Learned estimates of DFT results for possibly hypothetical materials (not simulated directly):

Within ML-r²SCAN+U+rVV10, Na₂TlGeCl₆ (space group R3) is found to have a volume of 27.4 Å³/atom.